Estimated by a model fitted to DFT

crystal  space group  system  method  remark  result
monoclinic HfO2  P21/c  Cd on Hf's site next to Mg on Hf's site  estimated HSE06  shallow levels aren't counted  (-/2-) double acceptor level above the valence band 1.39 eV
LaAlO3  R-3c  Ga migration by the interstitial mechanism, rhombohedral, charge +1  ML-estimated r2SCAN  -  migration barrier 1.02 eV